ErZn₁₂/InGaAs₂(001) stack by ML-DFT-r2SCAN -> areal energy density of the interface 0.5 J/m²
Pt₂Ga₃/ZnSe(001) stack by ML-DFT-r2SCAN -> areal energy density of the interface 0.9 J/m²
NbB/ZnTe(001) stack by ML-DFT-r2SCAN -> areal energy density of the interface 1.7 J/m²
α-FeSi₂/c-BN(001) stack by ML-DFT-r2SCAN -> areal energy density of the interface 3.1 J/m²
WSi₂/H-terminated diamond(001) stack by ML-DFT-r2SCAN -> areal energy density of the interface 2.6 J/m²
V5Si3 on ZnO(10-10) by ML-DFT-r2SCAN -> areal energy density of the interface 1.5 J/m²
TiNiGa/CdS(0001) stack by ML-DFT-r2SCAN -> areal energy density of the interface -0.1 J/m²
GdB₂/Ge(111) stack by ML-DFT-r2SCAN -> areal energy density of the interface 0.3 J/m²
Nb₃Pt/AlN(0001) stack by ML-DFT-r2SCAN -> areal energy density of the interface 2.3 J/m²
ZrGa/N-terminated diamond(110) stack by ML-DFT-r2SCAN -> areal energy density of the interface 4.7 J/m²
Er on 4H-SiC(000-1) by ML-DFT-r2SCAN -> areal energy density of the interface 0.8 J/m²
Ir2Si on InP(110) by ML-DFT-r2SCAN -> areal energy density of the interface 0.8 J/m²
PtAl2 on Ge(110) by ML-DFT-r2SCAN -> areal energy density of the interface 0.9 J/m²
NiZn on Si(110) by ML-DFT-r2SCAN -> areal energy density of the interface 0.2 J/m²
CaAl₂/Ge(001) stack by ML-DFT-r2SCAN -> areal energy density of the interface 0.1 J/m²
Ca/AlGaSb₂(110) stack by ML-DFT-r2SCAN -> areal energy density of the interface -2.5 J/m²
Zr₅Pb₃/GaN(10-10) stack by ML-DFT-r2SCAN -> areal energy density of the interface 0.0 J/m²
Mg₂Y/diamond(111) stack by ML-DFT-r2SCAN -> areal energy density of the interface 2.4 J/m²
VSi2 on CdSe(000-1) by ML-DFT-r2SCAN -> areal energy density of the interface 1.6 J/m²
ScNi2Ga on InAlP2(001) by ML-DFT-r2SCAN -> areal energy density of the interface -0.3 J/m²
TaAl₃/CdSe(10-10) stack by ML-DFT-r2SCAN -> areal energy density of the interface 1.0 J/m²
HfRu on Si(111) by ML-DFT-r2SCAN -> areal energy density of the interface 0.8 J/m²
VNi₂Ga/ZnO(10-10) stack by ML-DFT-r2SCAN -> areal energy density of the interface 1.0 J/m²
TaGe₂/GaP(001) stack by ML-DFT-r2SCAN -> areal energy density of the interface 1.2 J/m²